ML-r²SCAN+rVV10 predicts that RbNaHgS2 (I-4m2, no. 119) has a m_h* of 1.14 m_e.
ML-r²SCAN+rVV10 predicts that SnSbO2F (P21/m, no. 11) has a m_h* of 1.06 m_e.